A fitted model's guesses for materials that may not exist (not calculations)

compound, space group, theory, onset of direct absorption at 1 per μm [eV]
AgInSeF₆, C2, ML-r²SCAN shifted to the HSE06 gap, 4.2
Cs₃VO₁₀S₂, P2₁, ML-r²SCAN shifted to the HSE06 gap, 4.9